Values estimated by a neural network for known or invented materials.

interface between Pt$_3$Sn and 6H-SiC(0001) by ML-r²SCAN -> interface energy 0.08 J m-2
V2Ga5 on Si(001) by ML-r²SCAN -> interface energy 1.13 J m-2
Ru2B3 on CdS(10-10) by ML-r²SCAN -> interface energy 1.32 J m-2
interface between NbPd$_3$ and InGaAs$_2$(110) by ML-r²SCAN -> interface energy 0.48 J m-2
Pd2Ge on Si(110) by ML-r²SCAN -> interface energy 0.43 J m-2
interface between Cu$_2$Sb and AlN(0001) by ML-r²SCAN -> interface energy 1.88 J m-2
interface between Os and GaN(0001) by ML-r²SCAN -> interface energy 2.80 J m-2
Be2Fe on O-terminated diamond(001) by ML-r²SCAN -> interface energy -4.16 J m-2
interface between VCoSi and AlGaN$_2$(0001) by ML-r²SCAN -> interface energy 2.30 J m-2
interface between Mo$_2$B and AlGaAs$_2$(001) by ML-r²SCAN -> interface energy 1.67 J m-2
interface between Yb$_3$Ge$_5$ and ZnO(10-10) by ML-r²SCAN -> interface energy -1.63 J m-2
interface between Ti$_3$Rh$_5$ and O-terminated diamond(100) by ML-r²SCAN -> interface energy -3.46 J m-2